* Ti3Ga/amorphous hafnium oxide: ML-r2SCAN meta-GGA (remark: a learned potential made the glass) work per unit area to separate the interface without relaxation 3.42 J m-2